# Machine-learning estimates for known or invented materials (not simulated directly)

1. Si–B–Ge–O glass (27.4 at.% Si, 5.5 at.% B, 1.4 at.% Ge and 65.8 at.% O): ML-r²SCAN+rVV10 (remark: a learned potential made the glass) energy of formation -2.86 eV/atom
2. amorphous N77H23 at 2.171 g/cm³: ML-r²SCAN+rVV10 (remark: a learned potential made the glass) energy of formation 0.05 eV/atom
3. Ca–Si–O glass (27.1 at.% Ca, 15.3 at.% Si and 57.6 at.% O): ML-r²SCAN+rVV10 (remark: a learned potential made the glass) energy of formation -3.25 eV/atom
4. FeCrB glass (atomic ratio Fe:Cr:B = 27:2:71): ML-r²SCAN (remark: a learned potential made the glass) energy of formation 0.06 eV/atom
5. Si–Sr–B–O–N glass (24.2 at.% Si, 15.8 at.% Sr, 4 at.% B, 28 at.% O and 28 at.% N): ML-r²SCAN+rVV10 (remark: a learned potential made the glass) energy of formation -2.14 eV/atom
6. SiC:H glass (27 at.% Si, 50 at.% C and 23 at.% H, density 2.033 g/cm³): ML-r²SCAN+rVV10 (remark: a learned potential made the glass) energy of formation 0.26 eV/atom
7. Zr–Al–Ta–O glass (19.8 at.% Zr, 7.4 at.% Al, 6.4 at.% Ta and 66.5 at.% O): ML-r²SCAN+rVV10 (remark: a learned potential made the glass) energy of formation -3.44 eV/atom
8. amorphous Y65Mo35 oxide: ML-r²SCAN+rVV10 (remark: a learned potential made the glass) energy of formation -3.26 eV/atom